| Crystal | Space group | Case | Theory | Result |
|---|---|---|---|---|
| Ca3Mo2N6 | Imm2 | - | ML-r2SCAN shifted to the HSE06 gap | direct absorption at 589 nm 0.0 per μm |
| LaPtSi | P63/mmc | - | ML-DFT (r2SCAN) | interband ε2 (1.5 eV) 18.1 |
| Be2InGa3 | Cmmm | (131) face | ML-DFT (r2SCAN) | tensile surface stress averaged over directions 1.50 N/m |
| RhNi9Al2 | P4/mmm | - | ML-DFT (r2SCAN) | states at Fermi level with spin-orbit coupling 0.82 per eV per atom |